Machine-learning estimates, not calculations

According to ML-r²SCAN+rVV10, the ZnSnF₆(01-12)/ZnGeN₂(010) interface has a work of separation of 1.4 J/m². At the ML-r²SCAN+rVV10 level, the SrSn(010)/SnO₂(100) interface (remark: this method failed a lab check: work of separation) shows a work of separation of 1.4 J/m². According to ML-r²SCAN+rVV10, Na(110) in contact with C-terminated W₂C(110) (ζ-Fe2N structure) (remark: this method has passed no lab check, and failed one on pairs that react) has a work of separation of 1.5 J/m². According to ML-r²SCAN+rVV10, P63/mmc Tm(10-11) on Cmcm Ca3VN3(001) (remark: this method failed a lab check: work of separation) has a work of separation of 2.1 J/m². According to ML-r²SCAN+rVV10, the ZnSe(110)/HfS₃(001) interface has a work of separation of 0.2 J/m². According to ML-r²SCAN+rVV10, the TbTe(100)/MgSe(100) interface (remark: this method failed a lab check: work of separation) has a work of separation of 0.5 J/m². According to ML-r²SCAN+rVV10, the CuSe₂(010)/Ni₃N(11-21) interface has a work of separation of 2 J/m². According to ML-r²SCAN+rVV10, the FeAs₂(010)/LaGaO₃(100) interface has a work of separation of 0.6 J/m².